Estimated by a model fitted to DFT

At the ML-r2SCAN+rVV10 level, ZrW2(110)/tetraindium tritelluride (010) (remark: this method failed a lab check: work of separation) shows a work of interfacial separation of 2.1 J m-2.

At the ML-r2SCAN+rVV10 level, yttrium(0001) on top of SrVO3(110) (remark: this method has passed no lab check, and failed one on pairs that react) shows a work of separation (WoS) of 2.7 J m-2.